According to ML-r²SCAN with HSE06 band edges, Rh3Se8 on SiGe(001) (remark: this method failed a lab check) has a barrier height Φ_Bn of 0.52 eV. According to ML-r²SCAN with HSE06 band edges, TiRh3 on Ge(110) (remark: this method failed a lab check) has a barrier height Φ_Bn of 0.60 eV.